Machine-learning estimates, not calculations

According to estimated r²SCAN+rVV10, Hf(0001)/NbC(001) (remark: this method has passed no lab check, and failed one on pairs that react) has an ideal work of separation (W_sep) of 3.61 J/m2.

According to estimated r²SCAN+rVV10, P63/mcm Zr5Si3(10-10) on Pm-3m Ca3PN(110) (remark: this method failed a lab check: work of separation) has a separation work of 1.49 J/m2.

According to estimated r²SCAN+rVV10, Im3̄m Na(110) on a Pbca HfO₂(011) substrate (remark: this method failed a lab check: work of separation) has a separation work of 1.15 J/m2.

At the estimated r²SCAN+rVV10 level, Fm-3m TbAs(100) on P63/mmc WSe2(0001) (remark: this method failed a lab check: work of separation) shows a separation work of 0.37 J/m2.

According to estimated r²SCAN+rVV10, Pa-3 MgSe2(100) on Cmcm CaPtO3(011) has a separation work of 1.32 J/m2.

According to estimated r²SCAN+rVV10, Fd3̄m MgCu₂(110) on a Pnma SrGd₂O₄(001) substrate (remark: this method failed a lab check: work of separation) has a separation work of 1.16 J/m2.

At the estimated r²SCAN+rVV10 level, P63/mmc Ru(0001) on P63/m Ti3Se4(10-10) shows a separation work of 2.26 J/m2.

At the estimated r²SCAN+rVV10 level, Fm3̄m Ac(100) on a Pm3̄m Na₃OCl(100) substrate (remark: this method failed a lab check: work of separation) shows a separation work of 1.22 J/m2.

At the estimated r²SCAN+rVV10 level, Pm-3m ZrRu(100) on P42/mnm SnO2(100) (remark: this method failed a lab check: work of separation) shows a separation work of 4.82 J/m2.

According to estimated r²SCAN+rVV10, P6₃/mmc Sc₂O₂S(0001) on a P4₂/nmc ZrO₂(101) substrate has a separation work of 2.71 J/m2.

According to estimated r²SCAN+rVV10, P2₁3 CoSi(110) on a Pm3̄m RuAl(110) substrate has a separation work of 4.45 J/m2.

According to estimated r²SCAN+rVV10, P4/mmm MnPt(001) on an Im3̄m Li(100) substrate has a separation work of 2.76 J/m2.